formula	space group	theory	result
Fe1 K1 Lu1 O3	Immm, #71	ML-r²SCAN+U	gap to the next-higher conduction band in the same spin channel 0.62 eV
Ag2 Ge1 O2 S1	Cmc21, #36	ML-r²SCAN+rVV10 and r²SCAN	effective e33 along the optimum direction 0.52 C/m2